Machine-learning estimates, not calculations

ML-estimated r2SCAN+rVV10 predicts that Ni<sub>3</sub>P(101) [I-4] grown on Ca<sub>2</sub>Ge(100) [Pnma] (remark: this method failed a lab check: work of separation) has a work of interfacial separation of 2 J m⁻².
ML-estimated r2SCAN+rVV10 gives R-3c TeO3(01-12) on Pcca BiGaO3(100) a work of interfacial separation of 2.3 J m⁻².
ML-estimated r2SCAN+rVV10 gives I41/amd Mo2N(101) on F-43m ScPtSb(110) (remark: this method failed a lab check: work of separation) a work of interfacial separation of 3.1 J m⁻².
ML-estimated r2SCAN+rVV10 predicts that Nb<sub>3</sub>Ge(110) [Pm-3n] grown on Ba<sub>2</sub>HfS<sub>4</sub>(001) [I4/mmm] (remark: this method failed a lab check: work of separation) has a work of interfacial separation of 1.4 J m⁻².
ML-estimated r2SCAN+rVV10 gives MoGe<sub>2</sub>(001) [Pnma] grown on Sr(10-10) [P6<sub>3</sub>/mmc] a work of interfacial separation of 2.3 J m⁻².
ML-estimated r2SCAN+rVV10 predicts that Pb(111) [Fm-3m] grown on ZnSnSb<sub>2</sub>(100) [I-42d] (remark: this method failed a lab check: work of separation) has a work of interfacial separation of 0.7 J m⁻².
ML-estimated r2SCAN+rVV10 predicts that Zn(0001) bonded to Mo-terminated SrMoO<sub>3</sub>(001) (cubic perovskite structure) (remark: this method has passed no lab check, and failed one on pairs that react) has a work of separation (WoS) of 1.3 J m⁻².
ML-estimated r2SCAN+rVV10 gives Ti<sub>2</sub>InN(0001) [P6<sub>3</sub>/mmc] grown on KLaO<sub>2</sub>(0001) [R-3m] (remark: this method failed a lab check: work of separation) a work of interfacial separation of 0.5 J m⁻².
ML-estimated r2SCAN+rVV10 gives Pmn21 WTe2(001) on P63/mmc Mo2GaC(10-12) a work of interfacial separation of 1.1 J m⁻².
ML-estimated r2SCAN+rVV10 predicts that Ru(0001) [P6<sub>3</sub>/mmc] grown on AgScO<sub>2</sub>(11-20) [R-3m] (remark: this method failed a lab check: work of separation) has a work of interfacial separation of 1.7 J m⁻².
ML-estimated r2SCAN+rVV10 predicts that NbC(100) [Fm-3m] grown on Na<sub>4</sub>OI<sub>2</sub>(001) [I4/mmm] (remark: this method failed a lab check: work of separation) has a work of interfacial separation of 0.4 J m⁻².
ML-estimated r2SCAN+rVV10 predicts that Hf(0001) bonded to In<sub>2</sub>O<sub>3</sub>(110) (bixbyite structure) (remark: this method failed a lab check: a work of adhesion's change between two substrates) has a work of separation (WoS) of 4 J m⁻².
ML-estimated r2SCAN+rVV10 predicts that I4/mcm W5Si3(101) on I4/mmm ZrH2(101) has a work of interfacial separation of 2.8 J m⁻².
ML-estimated r2SCAN+rVV10 predicts that Re(0001) bonded to CoSi<sub>2</sub>(110) (fluorite structure) (remark: this method has passed no lab check, and failed one on pairs that react) has a work of separation (WoS) of 4.6 J m⁻².
ML-estimated r2SCAN+rVV10 predicts that Im-3m Ta(100) on Immm V3B4(110) has a work of interfacial separation of 4.8 J m⁻².
ML-estimated r2SCAN+rVV10 predicts that Sr(111) bonded to YVO<sub>4</sub>(100) (zircon structure) (remark: this method failed a lab check: a work of adhesion's change between two substrates) has a work of separation (WoS) of 1.3 J m⁻².
ML-estimated r2SCAN+rVV10 predicts that TaSi<sub>2</sub>(0001) [P6<sub>4</sub>22] grown on YB<sub>4</sub>(100) [P4/mbm] has a work of interfacial separation of 3 J m⁻².
ML-estimated r2SCAN+rVV10 gives LaMg<sub>2</sub>(110) [Fd-3m] grown on Ta<sub>6</sub>S(10-1) [C2/c] a work of interfacial separation of 2.4 J m⁻².
ML-estimated r2SCAN+rVV10 predicts that TaN(100) [Fm-3m] grown on PaAs<sub>2</sub>(001) [P4/nmm] has a work of interfacial separation of 1.6 J m⁻².
ML-estimated r2SCAN+rVV10 gives AgMg(110) bonded to Sn-terminated Zr<sub>2</sub>SnC(0001) (211 MAX structure) (remark: this method has passed no lab check, and failed one on pairs that react) a work of separation (WoS) of 2 J m⁻².
ML-estimated r2SCAN+rVV10 predicts that Mn<sub>2</sub>Au(001) [I4/mmm] grown on Tm(10-11) [P6<sub>3</sub>/mmc] has a work of interfacial separation of 3 J m⁻².
ML-estimated r2SCAN+rVV10 predicts that NiCl<sub>2</sub>(0001) [R-3m] grown on Na<sub>2</sub>S(111) [Fm-3m] has a work of interfacial separation of 0.3 J m⁻².
ML-estimated r2SCAN+rVV10 predicts that I4/mcm Ta2Ni(110) on R-3c Ni3C(01-12) has a work of interfacial separation of 5.8 J m⁻².
ML-estimated r2SCAN+rVV10 gives C(110) [Fd-3m] grown on BaZrO<sub>3</sub>(110) [Pm-3m] a work of interfacial separation of 2.1 J m⁻².